Estimates from a network trained on simulations (not simulated directly)

Q: What does ML-r²SCAN+rVV10 with HSE06 band edges give for monolayer ZrS2 on Au(110) (remark: this method failed a lab check)?
A: The Φ_Bn is 0.33 eV.

Task: estimate the ML-r²SCAN+rVV10 with HSE06 band edges result for ML bismuth oxybromide/niobium carbide (100) (remark: this method failed a lab check).
Answer: Φ_Bn -0.55 eV